Surrogate-model predictions

Within estimated HSE06, a manganese–tin defect pair (Mn_Zr–Sn_Zr) in monoclinic ZrO₂ (remark: shallow levels aren't counted) is found to have a (0/-) defect level above the top of the valence band of 1.97 eV.